Estimates, from a fitted model

For each compound: ML-estimated band gap [eV]; ML-estimated highest phonon frequency ω_max [cm-1]; ML-estimated energy of formation [eV/atom]; ML-estimated bulk modulus K [GPa]
Al2Fe2O5, 3.11 769 -2.56 180
Ag2RbS4V, 1.59 463 -0.72 28
AlInTe2, 0.86 331 -0.48 25
MgFe0.97Co0.03AlSe4, 1.67 372 -0.94 42
Ga3O7Sb, 4.40 885 -2.07 180
AgBi0.06In0.94SnS4, 1.56 347 -0.53 61
NiO6SeSr2, 3.60 780 -2.12 130
Sr8.007P0.1634Ge1.8796Bi7.949Se24, 0.75 244 -1.05 40
Ag2Ga2STe3, 1.54 327 -0.39 46
Gd2.77Sc1.23S6, 1.78 359 -2.30 80
Ti0.66Zr0.34O2, 3.50 812 -3.43 170
Cd1.2Mg0.8Ge, 0.37 209 -0.15 58
FePSe, 0.29 457 -0.43 130
GeO3Zn, 4.75 715 -1.94 200
NaNdO6Te2, 3.70 744 -2.01 47
As5Cd6P, 0.63 292 -0.14 59
AsNa7S6, 2.61 399 -1.09 25
Gd(AgS)3, 1.76 292 -0.91 61
Mg2.85Ba0.15N2, 2.91 639 -0.92 110
Cs4Hg3I12Pb, 2.11 164 -0.96 13
BrEr2HO2 (No. 129), 4.71 1115 -2.93 62
Gd4.49Ga3.51O12, 4.96 690 -3.15 160
H4I4NTl, 2.20 2214 -0.31 10
SrCd2Ga2S6, 3.01 395 -1.13 45
PRb, 1.31 430 -0.50 19
CsSnCl2.25Br0.75, 2.48 119 -1.56 20
Cd6Ga2MoS12, 2.51 431 -0.73 41
CaTi0.95Zr0.05N2, 1.73 835 -1.58 120
Fe2Nd2O3S2, 1.69 535 -2.35 100
Cs2In0.14Sn0.91I5.86, 1.20 173 -1.07 10
I7KTe, 1.35 176 -0.42 12
Na2CdSn3PtS10, 1.81 368 -0.69 36